Estimates, from a fitted model

Columns: ML-estimated bandgap [electron volts]; ML-estimated formation energy [eV/atom]; ML-estimated shear modulus [GPa]; ML-estimated Debye temperature [kelvin]
CsCdCO₃F is 4.98, -1.94, 22.5, 270
TaMo₂S₅.₂Pt₀.₈ is 0.57, -0.91, 41.8, 280
HfTl₁.₃K₀.₇PbS₄ [C2/c] is 1.68, -1.11, 18.8, 180
PtH6Cl2O2 is 3.85, -0.82, 7.7, 210
Cs₂KTb₂InS₆ is 3.27, -1.81, 19.6, 220
CsRu(SeO4)2 is 2.24, -1.12, 16.5, 230
Ba7Zr3Sb4MoO26 is 3.41, -2.86, 64, 430
samarium magnesium iron oxide (Sm₄MgFe₂O₁₀) is 2.26, -3.11, 74, 450
Nd₂HfTe₁.₅S₃.₅ is 1.11, -1.96, 34.1, 240
NdFe₃(PrO₃)₄ is 2.11, -3.02, 73, 430
Rb₂Na₀.₉₆K₀.₀₄ScI₆ is 2.81, -1.57, 6.7, 120
CdCuAsN₃ is 1.73, 0.19, 56, 400
La₂CoIr₀.₉Ru₀.₁O₆ is 0.33, -2.49, 43.3, 330
Sb2Te4InCl [C2/m] is 0.82, -0.33, 14.3, 160
barium dysprosium tungsten oxide (Ba₂DyWO₆) is 1.17, -3.11, 70, 390
CsBiTe0.04S1.96 is 1.20, -0.79, 11.8, 150
CsGeP₆ is 1.59, -0.25, 16.4, 250
tin lead selenide (Sn₀.₅Pb₀.₅Se) is 0.23, -0.46, 24.9, 180
calcium iridium tin nitride (CaIr₀.₀₁Sn₀.₉₉N₂) is 2.20, -0.66, 99, 530
lithium ytterbium sulfide (LiYbS₂) is 2.70, -2.03, 32.9, 300
K₂.₉Cs₀.₁SbTe₃ is 1.64, -0.89, 6.7, 130
InH4NCl4 is 4.60, -0.89, 7.6, 210
praseodymium yttrium oxide (PrYO₃) is 5.32, -3.84, 70, 440
Sr2CaO3 is 5.97, -3.15, 64, 480
magnesium phosphide (Mg₃P) is 1.19, -0.45, 31.4, 450
SbHg₃(TeCl₃)₂ is 2.79, -0.67, 8.5, 130
Al₀.₂₃Ga₀.₇₅In₀.₀₁₆Lu₀.₀₀₄N is 3.74, -0.92, 110, 650
AuBr2 is 1.50, -0.17, 6.3, 110
Cu₀.₄₂Bi₁.₈₈Sb₀.₁₂Se₃ is 0.63, -0.32, 17.1, 160
magnesium gallium oxide (Mg₀.₃₃Ga₁.₆₇O₃) [C2/m] is 5.12, -2.40, 75, 560
Mn2V0.75Ta0.25HO5 is 2.19, -2.12, 37.3, 410
K₄CdP₀.₄As₁.₆ is 1.22, -0.50, 7.9, 180